Output of a DFT surrogate for materials that may not exist (not first-principles results).

We ran ML-r2SCAN meta-GGA on SrAu2ZnIn (I-4m2) and found that its E_f is -0.57 eV per atom.
We ran ML-r2SCAN meta-GGA on InNb3N6 (Pna2_1) and found that its E_f is -0.79 eV per atom.